# Machine-learning estimates

WB6O12 (R-3), B migration by the vacancy mechanism, charge: 1, path: the easiest by ML-HSE06 on a learned potential's paths => migration barrier 1.69 eV
Si0.875Ge0.125/Si0.78125Ge0.21875, strained to Si0.25Ge0.75 (001) by ML-HSE06 + spin-orbit coupling (remark: this method failed a lab check) => ΔEv (first layer relative to the second layer) -0.04 eV
Ba5Gd6S4O10 (P1) by ML-PBEsol+U (remark: without LO-TO splitting) => highest optical phonon frequency at Γ 575 cm⁻¹
MgZn4Al10O20 (R3m) by ML-r2SCAN => predicted Eg 4.36 eV
Rh (rhodium), dilute In impurity by ML-r2SCAN => solution energy E_sol (elemental solute reference) -0.41 eV
Ca6Ti4Nb3Ge9Sb3Ir12 (Pmmm) by ML-r2SCAN => formation enthalpy -0.79 eV atom⁻¹
TiNbO3N (P21), (100) surface by ML-r2SCAN => VBM depth below vacuum 7.30 eV
PtPb in contact with Al2O3 by ML-r2SCAN (remark: a learned potential made the glass) => unrelaxed work of separation 0.27 J/m2
SrScAs3 (I4mm) by ML-r2SCAN => G 25.2 GPa
MnSiO4 (P2/c) by ML-HSE06, on the structure from r2SCAN+U+rVV10 => clamped-ion dielectric permittivity ε(∞) 5.61
glassy As-S-Ge (35 at.% S and 27 at.% Ge, balance As) by ML-HSE06 (remark: a learned potential made the glass) => predicted band gap Eg excluding band-tail states 1.97 eV
amorphous SiO2/HfO2 with an oxide layer of 75% Al and 25% Tl by ML-r2SCAN (remark: a learned potential made the glass; this method failed a lab check; the HfO2 is largely crystalline) => Vt shift -0.313 V
amorphous Ge18Sb18S45Se19 by ML-HSE06 (remark: a learned potential made the glass) => predicted band gap Eg excluding band-tail states 2.65 eV
CaTm2Te4 (P2/m), nitrogen at the tellurium position by ML-r2SCAN with HSE06 band edges (remark: further charges may be stable; 4f levels left out) => (+/0) charge transition level above the VBM 0.01 eV
Na8Li4Tl2AgSe6 (I4/mmm) by ML-r2SCAN => G 18.5 GPa
Na3CoF6 (sodium hexafluorocobaltate(III)) (R-3), (10-11) surface by ML-r2SCAN => VBM depth below vacuum 5.83 eV
F-43m ZnTe(110) on I4/mmm SrO2(001) by ML-r2SCAN+rVV10 (remark: this method failed a lab check) => separation work 0.26 J/m2
P2SnS6 (C2/m), tin antisite on the sulfur site by ML-HSE06 (remark: further charges may be stable) => (0/−) charge transition level above the VBM 1.70 eV
TiIn4Te2Se2S4 (P-1) by ML-r2SCAN+rVV10 => effective mass of electrons 1.51 m_e
glassy SiAlON (22.8 at.% Si, 15.8 at.% Al, 45.4 at.% O and 16 at.% N) by ML-r2SCAN (remark: a learned potential made the glass) => predicted electronic band gap taking tail states into account 3.70 eV
Rh (001) bonded to Y-terminated aluminium diboride-structured YB2 (0001) by ML-r2SCAN+rVV10 (remark: this method failed a lab check) => ideal work of separation (W_sep) 4.84 J/m2
AlGePd6Au9 (C2/m) by ML-r2SCAN => predicted Eg 0.00 eV
CoTa2O7 (R-3m) by ML-r2SCAN => formation enthalpy -2.34 eV atom⁻¹
Ti5Al3Sn6Ir10 (I-42m) by ML-r2SCAN => predicted Eg 0.00 eV
PtBrCl3 (P41) by ML-HSE06 => predicted Eg 2.34 eV
VSe2–single-layer PtSe2 interface by ML-r2SCAN+rVV10 => unrelaxed work of separation W_sep 0.30 J/m2
LiAgBeSiS4 (I-4), T = 300 K by ML-r2SCAN => kL (no isotope scattering) 3.7 W/(m·K)
xenotime terbium phosphate, magnesium at the terbium position by ML-r2SCAN with HSE06 band edges (remark: further charges may be stable; 4f levels left out) => (+/0) charge transition level above the VBM 0.44 eV
CaSi10N14 (P3m1) by ML-r2SCAN => predicted Eg 3.70 eV
P63/mmc Mg(0001) on P-6m2 TaP(0001) by ML-r2SCAN+rVV10 (remark: this method failed a lab check) => separation work 3.07 J/m2
C24H28N2O6 (P-1) by ML-r2SCAN+rVV10 => effective mass of electrons 6.7 m_e
InRu7 (P-6m2), ruthenium vacancy migration, path: the easiest by ML-r2SCAN on a learned potential's paths => migration barrier 1.86 eV